ML estimates for materials that may not exist (not simulated directly)

When a neutral O vacancy in Li3Mg2NbO6 (space group Fddd) (O-rich) is calculated with ML-r²SCAN, the defect formation energy is 6.81 eV.
We ran ML-r²SCAN on a neutral La vacancy in La3TaO7 (space group P-1) (La-rich) and found that its defect formation energy is 12.34 eV.
We ran ML-r²SCAN on a neutral vacant Ga site (VGa) in Rh4Ni6Ga2AlMn (space group Pn-3m, No. 224) (Ga-rich) and found that its defect formation energy is 3.26 eV.
We ran ML-r²SCAN on a neutral vacant Se site (VSe) in Mg2Ba2P2Se (space group R-3m, No. 166) (Se-rich) and found that its defect formation energy is 4.89 eV.
When a neutral vacant F site (VF) in SnNiF6 (space group R-3, No. 148) (F-rich) is calculated with ML-r²SCAN+U, the defect formation energy is 4.92 eV.
When a neutral vacant O site (VO) in Rb3Ca5Ge4Ta4O24 (space group P4/mmm, No. 123) (O-rich) is calculated with ML-r²SCAN, the defect formation energy is 3.72 eV.
We ran ML-r²SCAN on a neutral vacant Sn site (VSn) in Sn8Ga7In2 (space group Im-3m, No. 229) (Sn-rich) and found that its defect formation energy is 0.24 eV.
We ran ML-r²SCAN on a neutral vacant Mg site (VMg) in Ga2Mg (space group P63/mmc, No. 194) (Mg-rich) and found that its defect formation energy is 0.50 eV.